Machine-learning estimates, not calculations

Formula & Theory & Remark & Interfacial cleavage energy [J m⁻²] \\
\hline
Sr(001) deposited on NiGe(011) (MnP type) & ML-estimated r2SCAN+rVV10 & this method has passed no lab check, and failed one on pairs that react & 2.05 \\